Machine-learning estimates, not calculations

Q: What does ML-estimated r2SCAN+rVV10 give for P42/mnm GeO2(110) on Fm-3m MgO(100)?
A: The ideal work of separation is 0.89 J/m2.

Task: estimate the ML-estimated r2SCAN+rVV10 result for the V6Si5 (110) [Ibam]/Mg2SiO4 (100) [Pnma] interface (remark: this method failed a lab check: work of separation).
Answer: ideal work of separation 0.77 J/m2

Task: estimate the ML-estimated r2SCAN+rVV10 result for the TaN (10-10) [P-6m2]/TaIr3 (111) [Pm-3m] interface.
Answer: ideal work of separation 2.61 J/m2

Q: What does ML-estimated r2SCAN+rVV10 give for the Ti2O3 (0001) [R-3c]/InF3 (0001) [R-3c] interface (remark: this method failed a lab check: work of separation)?
A: The ideal work of separation is 2.74 J/m2.